Estimated by a model fitted to DFT

Ga on Mo's site next to a vacancy of Mo in 2H-MoS2 (space group P63/mmc) was studied in ML-estimated hybrid DFT (HSE06), where its binding energy (positive if they attract) (Ga_Mo(-1) + v_Mo(0) → Ga_Mo–v_Mo(-1)) equals 1.14 eV. The K–Sr complex (K_i–Sr_Sn) in alpha-tin monoxide was studied in ML-hybrid DFT (HSE06), where its binding energy (positive if they attract) (Sr_Sn(0) + K_i(+1) → Sr_Sn–K_i(+1)) equals 0.07 eV. The Cr–Sc complex (Cr_i–Sc_Mg) in magnesium oxide was studied in surrogate hybrid DFT (HSE06), where its binding energy (positive if they attract) (Sc_Mg(0) + Cr_i(0) + e⁻ → Sc_Mg–Cr_i(-1)) equals 0.91 eV. Within surrogate hybrid DFT (HSE06), Nb on In's site next to Zr on Ga's site in CuAu-I ordered InGaAs2 (space group P-4m2) (an ordered alloy) (remark: shallow levels aren't counted) is found to have a transition level above valence band (+3/+1) of 0.02 eV. The vacancy–Lu complex (V_Ge–Lu_Ge) in alpha-quartz germanium dioxide (space group P3121) was studied in estimated hybrid DFT (HSE06) (remark: shallow levels aren't counted), where its transition level below conduction band (-2/-3) equals 0.64 eV. The Li–P complex (Li_i–P_Si) in silicon was studied in ML-estimated hybrid DFT (HSE06), where its binding energy (positive if they attract) (P_Si(+1) + Li_i(+1) → P_Si–Li_i(+2)) equals -0.55 eV. Be on Si's site next to Hf on C's site in 4H-SiC (space group P63mc) was studied in surrogate hybrid DFT (HSE06) (remark: shallow levels aren't counted), where its transition level above valence band (+1/0) equals 0.8 eV. Within ML-estimated hybrid DFT (HSE06), Lu on B's site next to S on N's site in BN (space group F-43m) is found to have a binding energy (positive if they attract) (Lu_B(0) + S_N(+1) + e⁻ → Lu_B–S_N(0)) of 0.02 eV. Within estimated hybrid DFT (HSE06), the Li–Si complex (Li_i–Si_As) in gallium arsenide is found to have a binding energy (positive if they attract) (Fermi level at mid-gap) of 0.37 eV. Within ML-predicted hybrid DFT (HSE06), the S–In complex (S_O–In_Al) in alpha-alumina (space group R-3c) is found to have a binding energy (positive if they attract) (In_Al(0) + S_O(+4) → In_Al–S_O(+4)) of 0.65 eV. Within surrogate hybrid DFT (HSE06), Si on C's site next to interstitial Co in C (space group Fd-3m) is found to have a binding energy (positive if they attract) (Si_C(0) + Co_i(-1) → Si_C–Co_i(-1)) of 0.75 eV. Diffusion of interstitial B in hafnium oxide (space group Pca21) (polar orthorhombic, +1 charge state) was studied in estimated DFT (r2SCAN), where its migration barrier equals 1.04 eV. Diffusion of interstitial Ru in yttrium oxyfluoride (space group R-3m) (rhombohedral, +4 charge state) was studied in surrogate DFT (r2SCAN), where its migration barrier equals 2.13 eV. Within estimated hybrid DFT (HSE06), As on Si's site next to O on N's site in beta-Si3N4 (space group P63/m) (remark: shallow levels aren't counted) is found to have a transition level above valence band (-2/-4) of 5.56 eV. Diffusion of interstitial Al in HZO (space group Pc) (ordered ferroelectric, +1 charge state) was studied in estimated DFT (r2SCAN), where its migration barrier equals 2.02 eV. The vacancy–Mg complex (V_Si–Mg_Zr) in zircon (ZrSiO4) was studied in ML-hybrid DFT (HSE06) (remark: shallow levels aren't counted), where its transition level below conduction band (+1/0) equals 6.04 eV. Within ML-estimated hybrid DFT (HSE06), C migration by the interstitial mechanism in BeO (space group P63mc) (wurtzite, charge +2) is found to have a migration barrier of 2.08 eV. Within surrogate hybrid DFT (HSE06), the Y–W complex (Y_Ti–W_Ti) in rutile titanium dioxide is found to have a binding energy (positive if they attract) (W_Ti(+1) + Y_Ti(-1) → W_Ti–Y_Ti(0)) of 0.12 eV. Within ML-predicted DFT (r2SCAN), diffusion of Ni-site Se via Ni vacancies in nickel disilicide (space group Fm-3m) (fluorite-type) is found to have a migration barrier of 2.9 eV. The Cr–B complex (Cr_i–B_Si) in alpha-quartz silica (space group P3221) was studied in ML-hybrid DFT (HSE06), where its binding energy (positive if they attract) (B_Si(-1) + Cr_i(+1) → B_Si–Cr_i(0)) equals 1.86 eV. Diffusion of interstitial As in cuprous oxide (space group Pn-3m) (cuprite, +3 charge state) was studied in ML-estimated hybrid DFT (HSE06), where its migration barrier equals 1.02 eV. Within surrogate hybrid DFT (HSE06), Mg on Ga's site next to interstitial Ni in wurtzite GaN (space group P63mc) (remark: shallow levels aren't counted) is found to have a transition level above valence band (0/-1) of 2.46 eV. Within surrogate hybrid DFT (HSE06), the N–vacancy complex (N_i–V_Si) in sinoite (disilicon dinitride oxide) (remark: shallow levels aren't counted) is found to have a transition level below conduction band (-2/-3) of 2.11 eV. Within ML-predicted hybrid DFT (HSE06), the Cu–Se complex (Cu_i–Se_Te) in cadmium telluride is found to have a binding energy (positive if they attract) (between neutral defects) of 0.09 eV.